Properties predicted by machine learning (not calculations):

According to ML-r2SCAN+rVV10, Cs11Ge2Pb2I7Br12 (space group I4/mmm) has a G of 6.9 GPa. According to ML-r2SCAN+U, a neutral O-site vacancy (V_O) in Be3Ge3O8 (space group P-1) (O-rich) has a formation energy E_f of 4.21 eV. According to ML-r2SCAN meta-GGA, one zirconium and one rubidium atom with their lattice sites swapped in rubidium lithium zirconium sulfide RbLiZrS3 (space group P2_1/m) (charge: 0) has an E_f (close antisite pair) of 3.40 eV. At the ML model of the study of a defect (r2SCAN+rVV10, against HSE06's band edges) level, a substitutional F impurity at the S site (F_S) in CsCuZnHfS4 (space group Ama2) (remark: further charges may be stable) shows a defect formation energy at mid-gap under the most favorable growth conditions of 1.70 eV. At the ML-r2SCAN meta-GGA level, the (11-21) intermetallic La6FeSn2 surface (space group P-62m) shows an energy of adsorption of NH3 (r²SCAN meta-GGA) of -0.95 eV. At the ML-r2SCAN meta-GGA level, one silicon and one platinum atom with their lattice sites swapped in magnesium platinum silicide Mg3Pt2Si2 (space group Pbcm) (charge: 0) shows an E_f (close antisite pair) of 1.56 eV. According to ML-r2SCAN+rVV10, the francium scandium antimonide Fr3ScSb2 (space group Ibam) has a CBM effective mass of 0.48 m_0. At the ML-r2SCAN+rVV10 with HSE06 band edges level, cubic Pd3Sn(111) on a trigonal La2O3(01-11) substrate (remark: this method failed a lab check) shows a ΦBn of 2.76 eV.